compound; functional; remark; effective work function [eV]
crystalline ScMg on amorphous Al2O3; ML-r2SCAN; "a learned potential made the glass; this method failed a lab check"; 3.4
crystalline Tc3Al on amorphous ZrO2; ML-r2SCAN; "a learned potential made the glass; this method failed a lab check"; 4.2
interface between TlV and a-SiO2; ML-r2SCAN; "a learned potential made the glass; this method failed a lab check"; 3.9
interface between largely disordered Cd3Ca and a-Al2O3, interfacial oxygen 4.5 nm⁻²; ML-r2SCAN; "a learned potential made the glass; this method failed a lab check"; 4.1
interface between crystalline MoNi and a-Al2O3, interfacial oxygen 2 nm⁻²; ML-r2SCAN; "a learned potential made the glass; this method failed a lab check"; 4.6
crystalline Ta3Ni on amorphous ZrO2 with 2 O/nm² between them; ML-r2SCAN; "a learned potential made the glass; this method failed a lab check"; 3.8
interface between largely disordered Cd and a-ZrO2, interfacial oxygen 2 nm⁻²; ML-r2SCAN; "a learned potential made the glass; this method failed a lab check"; 4.5
SnPd on amorphous ZrO2; ML-r2SCAN; "a learned potential made the glass; this method failed a lab check"; 4.4
Zn3Ti on amorphous ZrO2; ML-r2SCAN; "a learned potential made the glass; this method failed a lab check"; 3.9
Nb3Mo on amorphous HfO2; ML-r2SCAN; "a learned potential made the glass; this method failed a lab check"; 3.8
HfCu on amorphous Al2O3; ML-r2SCAN; "a learned potential made the glass; this method failed a lab check"; 3.8
interface between crystalline Al3VC4 and a-Al2O3, interfacial oxygen 7 nm⁻²; ML-r2SCAN; "a learned potential made the glass; this method failed a lab check"; 4.4
Ti3Al on amorphous SiO2; ML-r2SCAN; "a learned potential made the glass; this method failed a lab check"; 3.9
interface between Co3Al and a-Al2O3, interfacial oxygen 2 nm⁻²; ML-r2SCAN; "a learned potential made the glass; this method failed a lab check"; 4.5
interface between crystalline WZrN2 and a-SiO2; ML-r2SCAN; "a learned potential made the glass; this method failed a lab check"; 4.4
NiPb on amorphous HfO2; ML-r2SCAN; "a learned potential made the glass; this method failed a lab check"; 4.2